Properties predicted by machine learning for possibly hypothetical materials (not calculations).

[ML-r2SCAN meta-GGA] TaIr4 in I4/mmm, (105)-oriented surface: E_vac − EF = 5.06 eV